Estimates, from a fitted model

# ML-estimated melting temperature [K]; ML-estimated shear modulus [GPa]; ML-estimated θ_D [kelvin]; ML-estimated coefficient of thermal conductivity [W/(m K)]
Ba₃P₂ | 1586 16.7 193 0.98
Hg2AsI | 611 10.0 114 0.60
K₀.₃₅Cs₀.₆₅Cl | 888 8.4 167 0.94
Tm₂₆Ni₈Sn₉ | 1490 35.9 223 4.33
LaSeI | 1495 16.8 173 0.97
ClAs₃ | 599 11.8 193 1.68
Sn₂MoS₆ | 1106 24.1 245 3.87
CeSc₃ | 1398 23.8 246 9.2
ClEu2I6Li | 768 8.1 123 0.68
Ta₃SCl₇ | 931 19.2 201 2.37
Lu₂₆Ru₈Sn₉ | 1617 40.9 204 4.33
IrF₄ | 594 16.1 212 3.33
K₃DyCl₆ | 998 8.5 194 1.18
Na₃BH₆N₄ | 685 13.7 388 2.30
K₂Mn₂Pb₂O₇ | 1176 22.3 251 1.49
RbGa₂Se₂Br₁₅ | 450 5.4 123 0.54
B2PbBr6Cl2 | 405 5.4 120 0.54
Cr0.84Mo0.16 | 2110 114 565 59
orthorhombic RbHgCl₃ (Cmcm, orthorhombic) | 607 9.7 155 0.56
LaCu₅ | 1224 30.5 270 31.6
Sr3Ga3NO9 | 1612 36.7 375 2.17
CaFeGeO4 | 1623 43.7 450 3.01
Li₃Ce₄I₆Br₉ | 908 9.8 148 0.69
EuFe₂O₄ | 1719 49.6 410 4.41